Within ML-r2SCAN, tetragonal MgNiRh2B (No. 123) is found to have a (ρλ)_max (worst transport axis) of 20.6 ×10⁻¹⁶ Ω m².
Within ML-r2SCAN+rVV10, tetragonal Ca7AgAs5S (No. 82) is found to have a DOS effective mass m_d* of the conduction band of 5.4 mₑ.
Within ML-r2SCAN+rVV10, rhombohedral Ge3TeSe8 (No. 166) is found to have a DOS(E_F) of 0.135 per eV per atom.
rhombohedral K2Ta4CdO12 (No. 146) was studied in ML-r2SCAN shifted to the HSE06 gap, where its optical anisotropy Δn (589 nm) equals 0.0235.
Within ML-r2SCAN, YAuIrSi2 (I-4m2) is found to have a bandgap calculated with spin–orbit coupling (SOC) of 0.00 eV.
Within ML-r2SCAN+rVV10, BaLaNiSe3 (Cmcm) is found to have a width of the photon-energy range with hyperbolic dispersion of 0.135 eV.
Within ML-r2SCAN+rVV10, monoclinic MnSnS4 (No. 12) is found to have a phonon contribution to the Helmholtz free energy (T = 100 K) of 39.5 meV atom⁻¹.
Within ML-r2SCAN, Rb2SrAs2O7 (C2/c) is found to have an ionic permittivity of 5.3.
Within ML-r2SCAN, rhombohedral PdNiSe3 (No. 148) is found to have an E_coh per atom of 3.54 eV atom⁻¹.
Within ML-r2SCAN, tetragonal La2Mn2O3Se2 (No. 139) (at 300 K) is found to have a frequency at 90% cumulative lattice thermal conductivity of 370 cm-1.
Within ML-r2SCAN+rVV10, monoclinic Zn2GaNbN4 (No. 6) is found to have a volume per atom of 12.0 A^3/atom.
Within ML-r2SCAN+U, monoclinic Bi3NiMn2O9 (No. 15) is found to have a magnetization of 0.562 T.
Within ML-r2SCAN+U, the triclinic Ag2MnCO2F5 (1-10) surface (No. 2) is found to have a direction-averaged surface stress (tensile positive) of 0.34 N/m.
Ga2Sn2Pt2Rh5 (Fm-3m) was studied in ML-r2SCAN, where its Young modulus equals 132 GPa.
hexagonal Ba3Fe5Si3Sb2 (No. 173) was studied in ML-r2SCAN+rVV10, where its density equals 5.65 g cm⁻³.
Within ML-r2SCAN+rVV10 with HSE06 band edges, Se on P's site in AsP5 (Cm) (remark: further charges may be stable) is found to have an E_CBM - E(0/1-) of 0.31 eV.
Within ML-r2SCAN shifted to the HSE06 gap + SOC, monoclinic MgHBr2 (No. 12) is found to have a 589 nm absorption coefficient due to k-conserving transitions of 0.0 per μm.
Within ML-r2SCAN, K2PaF7 (C2/c) is found to have a frequency ω of the strongest infrared-active mode of 379 cm-1.
tetragonal Sr7ZnSn2Se10 (No. 79) was studied in ML-r2SCAN+rVV10, where its electron mass parallel to the c-axis equals 0.40 mₑ.
the triclinic Rb2PdSe8O26 (010) surface (No. 2) was studied in ML-r2SCAN, where its predicted energy gap at the surface equals 1.67 eV.
Within ML-r2SCAN, trigonal LaGaGe (No. 156) is found to have an ε_2^inter(0.75 eV) of 40.1.
orthorhombic CaNiSnO4 (No. 74) (at 300 K) was studied in ML-r2SCAN, where its LTC along the c-axis equals 8.9 W/(m·K).
Within ML-r2SCAN, rhombohedral Li2Zr7FeCu3Rh4 (No. 166) is found to have a position of the reflectivity dip of 505 nm.
Within ML-r2SCAN, triclinic Sr6ZrIn2Ge6Rh6 (No. 1) is found to have a bulk/shear modulus ratio of 2.00.